Approximate values: calculated results with some random noise added.

The table lists the approximate hybrid DFT (HSE06) double donor level (2+/1+) below E$_{c}$ for a strontium-for-hafnium substitution neighboring an yttrium-for-hafnium substitution (SrHf–YHf) in monoclinic ordered Hf$_{0.5}$Zr$_{0.5}$O$_{2}$ (Pc, ordered alloy phase) (remark: the host may rearrange around Sr_Hf–Y_Hf(+2); the host may rearrange around Sr_Hf–Y_Hf(+1)) as 5.4 eV.
Within approximate HSE06 + spin-orbit coupling, the valence band offset of InAs$_{0.3125}$P$_{0.6875}$ with respect to In$_{0.8125}$Al$_{0.1875}$As$_{0.875}$P$_{0.125}$ for the InAs$_{0.3125}$P$_{0.6875}$/In$_{0.8125}$Al$_{0.1875}$As$_{0.875}$P$_{0.125}$ interface, pseudomorphic on InP(001) comes to 0.06 eV.
Density functional theory with approximate hybrid DFT (HSE06) puts the E(Si site, interior of Si) − E(main interface site) for lead occupying germanium or silicon sites at the interface of silicon grown on (001)-oriented Si$_{0.75}$Ge$_{0.25}$ (impurity sheet density 1.66×10¹⁴ cm⁻²) (remark: the alloy is an ordered stand-in) at about 0.06 eV.
Using approximate DFT (r2SCAN), we find that the acceptor level (0/1-) above E$_{v}$ for a tin-for-silicon substitution neighboring lithium in an interstitial position (Sn$_{\mathrm{Si}}$–Li$_{\mathrm{i}}$) in alpha-quartz O$_{2}$Si (P3$_{2}$21) (remark: the host may rearrange around Sn_Si–Li_i(-1)) is 4.23 eV.
The band offset shift (In$_{0.5}$Al$_{0.5}$As − InP) that approximate hybrid DFT (HSE06) assigns to N incorporated on As or P sites at the In$_{0.5}$Al$_{0.5}$As/InP(001) heterojunction interface (impurity sheet density 1.43×10¹⁴ cm⁻²) is about -0.03 eV.
Estimated acceptor level (0/1-) above E$_{v}$ for a hafnium-for-silicon substitution neighboring silicon on the nitrogen site (HfSi–SiN) in β-N$_{4}$Si$_{3}$ (approximate PBE0): about 3.77 eV.
When Si on Al's site next to a vacancy of La in rhombohedral LaAlO3 (R-3c) (remark: the host may rearrange around Si_Al–v_La(+2); a lower state of Si_Al–v_La(+2) may be missing) is treated with approximate hybrid DFT (HSE06), the E$_{b}$ (energy cost of separating the pair) for Si$_{\mathrm{Al}}^{1+}$ + Vac$_{\mathrm{La}}^{1+}$ ⇌ (Si$_{\mathrm{Al}}$–Vac$_{\mathrm{La}}$)$^{2+}$ is about 0.6 eV.
The value we adopt for the approximate DFT (r2SCAN) double donor level (2+/1+) above E$_{v}$ of an oxygen-for-carbon substitution (OC) in 3C-CSi (F$\bar{4}$3m) is 1.8 eV.
For diffusion of the Cr$_{\mathrm{Ti}}$-Vac$_{\mathrm{Ti}}$ complex in orthorhombic Si$_{2}$Ti (Fddd, C54), the E$_{mig}$ along [0 1 1] expected from approximate DFT (r2SCAN) is about 3.99 eV.
The conduction band offset of CdS$_{0.4375}$Se$_{0.5625}$ with respect to GaP$_{0.1875}$Sb$_{0.8125}$ obtained with approximate HSE06 + spin-orbit coupling for the GaP$_{0.1875}$Sb$_{0.8125}$/CdS$_{0.4375}$Se$_{0.5625}$ interface, pseudomorphic on CdS$_{0.4375}$Se$_{0.5625}$(110) (remark: this method failed a lab check: barrier for electrons) is -0.6 eV.
